Surrogate-model predictions

estimated r2SCAN+rVV10 predicts that cubic V(110) deposited on hexagonal Ti3Al(0001) has a work of separation of 4.73 J/m².